ML-HSE06 gives Fr4Ti2ZnCdS8 (P1, no. 1) a predicted band gap of 3.19 eV.